Estimates from a network trained on simulations

When thorium titanium cobalt nitride (ThTi<sub>5</sub>CoN<sub>7</sub>) (C2/m) is calculated with ML-r2SCAN, the bulk elastic modulus is 246 GPa.